Rough figures, taken from calculations and perturbed at random

At the approximate HSE06 level, a pair made of substitutional tin on the gallium site and substitutional lithium on the gallium site in GaN (gallium nitride) shows a (-/0) level relative to the valence band maximum of 0.73 eV. According to approximate HSE06, Mg on Ti's site next to a vacancy of O in rutile TiO2 [P42/mnm] (remark: sensitive to the host's soft mode) has an association energy (Fermi level at the host's own trapped electron's level, energy cost of separating the pair) of 0.08 eV. According to approximate HSE06, Ga on Zn's site next to N on O's site in InGaZnO4 [P2/m] (an ordered alloy) (remark: Ga_Zn–N_O(+4) may not be converged) has a (+/4+) level relative to the valence band maximum of 0.2 eV. At the approximate HSE06 level, a pair made of substitutional nitrogen on the oxygen site and substitutional aluminum on the gallium site in β-Ga₂O₃ [C2/m, No. 12] shows a (0/+) level relative to the valence band maximum of 1.33 eV. At the approximate HSE06 level, a pair made of the oxygen vacancy and substitutional strontium on the lanthanum site in hexagonal La₂O₃ shows an association energy (neutral defects, energy cost of separating the pair) of 4.03 eV. At the approximate HSE06 level, a pair made of the oxygen vacancy and substitutional yttrium on the germanium site in α-quartz GeO₂ [P3₁21, No. 152] (remark: the host may rearrange around Y_Ge–v_O(-1); Y_Ge can rearrange into a lower defect) shows an association energy (Y_Ge⁻ + V_O⁰ ⇌ (Y_Ge-V_O)⁻, energy cost of separating the pair) of 0.32 eV. According to approximate HSE06, substitutional strontium on the hafnium site in ordered Hf₀.₅Zr₀.₅O₂ [Pc, No. 7] (ordered alloy) has a (2-/0) level relative to the valence band maximum of 1.44 eV. According to approximate HSE06, a pair made of substitutional hafnium on the silicon site and substitutional carbon on the silicon site in α-quartz SiO₂ (remark: C_Si–Hf_Si(-2) can rearrange into a lower defect; C_Si–Hf_Si(-2) has rearranged away from the named sites; the host may rearrange around C_Si–Hf_Si(-2); C_Si–Hf_Si can rearrange into a lower defect) has a (2-/0) level relative to the valence band maximum of 6.8 eV. According to approximate HSE06, a pair made of the oxygen vacancy and the oxygen vacancy in monoclinic ZrO₂ [P2₁/c, No. 14] has a (3+/4+) level relative to the valence band maximum of 2.97 eV. According to approximate HSE06, vanadium (V, which isn't a vacancy) on Si's site next to interstitial H in 4H-SiC [P63mc] has an association energy (vanadium_Si⁰ + Hᵢ⁺ ⇌ (vanadium_Si-Hᵢ)⁺, energy cost of separating the pair) of 0.83 eV. According to approximate HSE06, interstitial hydrogen (Hᵢ) diffusion in Si (singly positive) has a barrier to long-range migration in three dimensions of 0.43 eV. According to approximate r2SCAN, diffusion of germanium-site boron via germanium vacancies in Ge (doubly negative, unpaired electrons: 1) (remark: The search reached its limit of time before it had tried every likely hop, so a lower path is likelier than usual; At the lowest form or the saddle a carrier is only weakly bound, and spreads over much of the supercell) has a barrier to long-range migration in three dimensions of 2.06 eV. According to approximate HSE06, a pair made of a nitrogen interstitial and substitutional tin on the hafnium site in monoclinic HfO₂ (remark: N_i can rearrange into a lower defect) has an association energy (Sn_Hf⁰ + Nᵢ³⁺ ⇌ (Sn_Hf-Nᵢ)³⁺, energy cost of separating the pair) of -0.19 eV. According to approximate r2SCAN, interstitial sulfur (Sᵢ) diffusion in MgO (magnesium oxide) (net charge 0) has a barrier to long-range migration in three dimensions of 1.76 eV. At the approximate HSE06 level, a pair made of a hydrogen interstitial and substitutional silicon on the boron site in h-BN shows an association energy (neutral defects, energy cost of separating the pair) of 4.69 eV. At the approximate r2SCAN level, interstitial helium (Heᵢ) diffusion in AlAs (aluminum arsenide) (net charge 0) shows a barrier to long-range migration in three dimensions of 0.82 eV.